| Crystal | Symmetry | System | Functional | Remark | Result |
|---|---|---|---|---|---|
| BL BaPSe3 | - | - | ML-r2SCAN+rVV10 | this method failed a lab check | interlayer separation energy 0.25 J m⁻² |
| U2GeN2 | I4/mmm | - | ML-r2SCAN, quasi-harmonic to first order | - | r²SCAN orientation-averaged coefficient of linear thermal expansion at 300 K 9 10⁻⁶/K |
| Cs3Rb2AlSb3PtAu2 | P21/m | - | ML-r2SCAN+rVV10 | - | electron effective mass m* 0.7 m_0 |
| SiO2 | P3121, #152 | copper at an interstitial site (Cu_i) | an ML model of the study of a defect (r2SCAN, against HSE06's band edges) | further charges may be stable | defect formation energy E_f (EF at midgap, most favorable chemical potentials) 2.2 eV |
| BaAgTeF | P4/nmm, #129 | tellurium vacancy (V_Te), in the growth that favours it most | ML-r2SCAN with HSE06 band edges | further charges may be stable | defect formation energy E^f for a mid-gap Fermi level 1.9 eV |
| rhombohedral antimony(0001)/monoclinic copper germanium selenide (010) | - | - | ML-r2SCAN+rVV10 with HSE06 band edges | this method failed a lab check | Schottky barrier Φn 0.0 eV |
| MgPt3O8 | R-3m | - | ML-r2SCAN+rVV10 | without LO-TO splitting | top zone-centre optical mode 615 cm-1 |
| BL LaBr3 | - | - | ML-r2SCAN+rVV10 | this method failed a lab check | interlayer separation energy 0.29 J m⁻² |
| amorphous S56Mg44 oxynitride with 11% N | - | - | ML-HSE | a learned potential made the glass | predicted energy gap including band tails 4.9 eV |
| a-(La2O3)0.56(B2O3)0.44 | - | - | ML-r2SCAN+rVV10 | a learned potential made the glass | mass per unit volume 5.1 g/cm³ |
| a-(TeO2)0.78(ZnO)0.13(SiO2)0.07(HfO2)0.02 | - | - | ML-r²SCAN | a learned potential made the glass | εs 19 |
| a-Al0.66La0.21Si0.13O0.782N0.522 | - | - | ML-r2SCAN with HSE06's shift | a learned potential made the glass; this method failed a lab check | predicted Tauc band gap 4.5 eV |
| CsTlSn2I8 | P-1, #2 | - | ML-r2SCAN+U+rVV10 | - | hole eff. mass 1.4 m_0 |
| palmierite-type strontium orthovanadate (01-15) deposited on tetragonal copper gallium diselenide (103) | - | - | ML-r2SCAN+rVV10 | this method failed a lab check | work of interfacial separation 1.0 J m⁻² |
| I4/mmm Ba2ZnN2(101) on P63/mmc Nb2AlC(0001) | - | - | ML-r2SCAN+rVV10 | this method failed a lab check | work of interfacial separation 1.7 J m⁻² |
| Hf3Si9Se9S8 | Pm, #6 | - | ML-HSE | - | predicted energy band gap 0.5 eV |